Calculated results with some random noise added

baddeleyite-type HfO2, S_O-Mg_Hf associate; approximate HSE06 (remark: Mg_Hf–S_O(+4) may not be converged); pair binding energy (Mg_Hf× + S_O•••• -> (Mg_Hf-S_O)••••, positive means attraction) 4.49 eV